Approximate values from a learned model for possibly hypothetical materials (not first-principles results)

| Crystal | Method | Remark | Result |
|---|---|---|---|
| film of tetragonal ThOTe(001) on monoclinic Gd$_3$BiO$_3$(100) | ML-r²SCAN+rVV10 with HSE06 band edges | 4f levels left out | VBM of ThOTe relative to Gd$_3$BiO$_3$ -1.46 eV |
| film of cubic KTaO$_3$(110) on hexagonal InN(11-20) | ML-r²SCAN+rVV10 with HSE06 band edges | - | VBM of KTaO$_3$ relative to InN -1.84 eV |
| film of rhombohedral RbNdS$_2$(10-11) on rhombohedral ZnCO$_3$(10-14) | ML-r²SCAN+rVV10 with HSE06 band edges | 4f levels left out | VBM of RbNdS$_2$ relative to ZnCO$_3$ 2.18 eV |
| film of wurtz-stannite Cu$_2$ZnSiS$_4$(010) on trigonal SrMg$_2$As$_2$(0001) | ML-r²SCAN+rVV10 with HSE06 band edges | - | VBM of Cu$_2$ZnSiS$_4$ relative to SrMg$_2$As$_2$ -1.06 eV |